Estimates for ideal, clean interfaces

Task: estimate the ML-estimated r2SCAN+rVV10 result for a film of Fm-3m Rh(111) on I4₁/amd Zr₉S₂(001).
Answer: work of separation 5.15 J/m²

Task: estimate the ML-estimated r2SCAN+rVV10 result for a film of P-6m2 ZrTe(11-20) on Fm-3m Pt(100).
Answer: work of separation 3.58 J/m²

Task: estimate the ML-estimated r2SCAN+rVV10 result for Pm-3n Nb3Au(100) on P4/nmm CaHCl(001) (remark: this method failed a lab check: work of separation).
Answer: work of separation 0.56 J/m²

Task: estimate the ML-estimated r2SCAN+rVV10 result for a film of C2/m Nb₂Se(100) on Fm-3m K₂Te(110) (remark: this method failed a lab check: work of separation).
Answer: work of separation 0.6 J/m²